Crystal & Symmetry & Case & Theory & Remark & Result \\
\hline
Ba$_{8}$Sb$_{4}$TeO (001) surface & C2/m & from the bulk band edges & ML-r2SCAN+rVV10 & - & ionisation energy 2.90 eV \\
Ge$_{30}$Sb$_{32}$Se$_{38}$ glass & - & - & ML-r2SCAN+rVV10 & a learned potential made the glass & formation energy -0.04 eV per atom \\
LaSc$_{0.25}$Lu$_{0.75}$O$_{3}$/LaAl$_{0.5}$Y$_{0.5}$O$_{3}$ heterojunction, strained to KTaO$_{3}$ (001) & - & - & an ML model of a dielectric-dependent hybrid + SOC & this method failed a lab check & valence band discontinuity ΔE$_{v}$ (positive if higher in LaSc$_{0.25}$Lu$_{0.75}$O$_{3}$) 0.40 eV \\
WTi on a-HfSiO$_{4}$ & - & - & ML-DFT (r2SCAN) & a learned potential made the glass; this method failed a lab check & effective workfunction Φ$_{eff}$ 4.00 eV \\